ML-r²SCAN predicts that ScCuSiSb in P4/nmm has a G-modulus of 50 GPa. ML-r²SCAN+rVV10 gives tantalum gallium niobium oxide glass (Ga/(Ta+Ga+Nb) = 0.2, Nb/(Ta+Ga+Nb) = 0.12) (remark: a learned potential made the glass) a ρ of 6.66 g/cm^3. ML-r²SCAN+U gives the (1-11) surface of BaCo2(PO4)2 in P-1 a specific surface energy of 0.55 J/m². ML-r²SCAN+rVV10 gives bilayer TaSe4Br (remark: this method failed a lab check) a work of separation W$_{sep}$ of 0.275 J/m². ML-r²SCAN on a learned potential's paths predicts that iridium diffusion via vacancies in Ir in P6$_{3}$/mmc (path: the easiest) has a migration barrier E$_{m}$ of 2.24 eV. ML-r²SCAN+rVV10 gives Zn$_{12}$MoW$_{3}$O$_{24}$ in Pban a bulk modulus B of 151 GPa. ML-r²SCAN gives the LaSn$_{3}$/InGaP$_{2}$(110) interface an areal energy density of the interface of 0.15 J/m². ML-r²SCAN predicts that Zr$_{2}$V$_{3}$Pt in P6$_{3}$/mmc has a heat of formation of -0.44 eV/atom.